ML-r²SCAN+U gives Mn3B6O11 in P-3m1 a predicted bandgap of 3.91 eV.
ML-LAK gives KSi2 in Pnma, orthorhombic a predicted bandgap of 1.57 eV.
ML-r²SCAN+rVV10 predicts that the AgScO2(0001) [R-3m]/AlSb(110) [F-43m] interface (remark: this method failed a lab check) has a work of interfacial separation of 1.79 J m⁻².
ML-DFT (r2SCAN) gives MgZrIrGa in P-3 a resistivity ρ at 300 K of 75 uOhm cm.
ML-DFT (r2SCAN) gives a (01-15)-oriented surface of Na2Sr(CO3)2 in R-3, rhombohedral (from the bulk band edges) an IP of 5.61 eV.
ML-DFT (r2SCAN) gives Cu-Fe-B amorphous alloy (30 at.% Fe and 20 at.% B, balance Cu) (remark: a learned potential made the glass) a mass density (ρ) of 7.93 g/cc.
ML-r²SCAN with HSE06 band edges gives v_O in AgNbO(SeO3)2 in Cmcm, orthorhombic (in the growth environment that most promotes this defect) (remark: further charges may be stable) a ΔH_f (E_F = E_VBM + E_g/2) of 1.75 eV.
ML-r²SCAN+rVV10 predicts that BaTb2S4 in Pnma, orthorhombic has a Tr(κ_L)/3 of the isotopically pure material at 300 K (BTE, r2SCAN functional) of 3.3 W/mK.
ML-DFT (r2SCAN) predicts that YNiAs2 in P4/nmm, tetragonal has a K_0 of 99 GPa.
ML-r²SCAN+rVV10 with HSE06 band edges predicts that the Pd3Te2(010) [Cmcm]/PtS(101) [P42/mmc] interface (remark: this method failed a lab check) has an n-type Schottky barrier height of 0.83 eV.
ML-r²SCAN+rVV10 gives C8H14NiN4O6 in P21, monoclinic a K_0 of 23.7 GPa.
ML-DFT (r2SCAN) gives the AlAs(001)–Au interface a γ_int of 0.37 J m⁻².
ML-r²SCAN+rVV10 gives the FePt(100) [P4/mmm]/MoSi2(101) [I4/mmm] interface, lattice match 2 (remark: this method failed a lab check) a work of interfacial separation of 4.14 J m⁻².
ML-r²SCAN+rVV10 with HSE06 band edges gives Ti(0001) on NaTaO3(010) (orthorhombic perovskite structure) an n-type Schottky barrier height of 0.07 eV.
ML-DFT (r2SCAN) predicts that a (1 0 1)-oriented surface of SrCo2Si2 in I4/mmm, tetragonal has a surface formation energy of 1.66 J m⁻².
ML-r²SCAN+rVV10 predicts that Fe(110) on CaO(001) (rock salt structure) (remark: this method failed a lab check) has a work of separation (WoS) of 1.08 J m⁻².
ML-r²SCAN+rVV10 gives amorphous B86Hf14 oxide (remark: a learned potential made the glass) an elastic modulus (E) of 45.0 GPa.
ML-hybrid DFT (HSE06) gives Na3In3N4 in I-42m, tetragonal a predicted bandgap of 0.86 eV.
ML-r²SCAN+rVV10 with HSE06 band edges predicts that monolayer GaS on AuIn2(111) (remark: this method failed a lab check) has an n-type Schottky barrier height of 0.60 eV.
ML-r²SCAN with HSE06's shift gives amorphous Hf66Al25Bi9 oxide (remark: a learned potential made the glass; this method failed a lab check) a predicted optical band gap E_g from the Tauc plot of 4.67 eV.
ML-r²SCAN+rVV10 gives Ag2US4 in I-42m, tetragonal an effective mass (holes) of 1.12 m_0.
ML-r²SCAN+U predicts that LaMn3B4O12 in Im-3 (remark: without LO-TO splitting) has a highest-frequency Γ mode without LO–TO splitting of 1320 cm^-1.
ML-r²SCAN+U+rVV10 gives a (10-13)-oriented surface of VI2 in P-3m1, trigonal (from the bulk band edges) an IP of 5.88 eV.
ML-hybrid DFT (HSE06) predicts that Na3CaMg3CrF14 in R-3m, rhombohedral has an optical dielectric constant of 1.98.
ML-DFT (r2SCAN) gives SrCoBe in P4/nmm, tetragonal a K_0 of 28.2 GPa.
ML-DFT (r2SCAN) gives Zn8TeSe2S5 in C2 an effective mass of electrons of 0.175 m_0.
ML-DFT (r2SCAN) gives Sr4Li3Mg15ZrSc12 in Cm, monoclinic a plasma energy ħω_p of 1.71 eV.
ML-r²SCAN+rVV10 gives CsCoBr3 in P63/mmc, hexagonal (temperature: 300) a Tr(κ_L)/3 of the isotopically pure material at 300 K (BTE, r2SCAN functional) of 0.98 W/mK.
ML-DFT (r2SCAN) gives LiBa2AgB2S6 in P21/c, monoclinic (temperature: 300) a Tr(κ_L)/3 of the isotopically pure material at 300 K (BTE, r2SCAN functional) of 0.48 W/mK.
ML-DFT (r2SCAN) gives palladium dissolved at low concentration in Zr in P6/mmm, hexagonal a solution enthalpy referenced to the pure solute element of -0.56 eV.
ML-DFT (r2SCAN) predicts that Ca3La3Cu4O11 in P-1 has a predicted bandgap of 0.00 eV.
ML-r²SCAN+rVV10 gives a (0 0 1)-oriented surface of Nb3Si5N in Pnma, orthorhombic a surface formation energy of 2.11 J m⁻².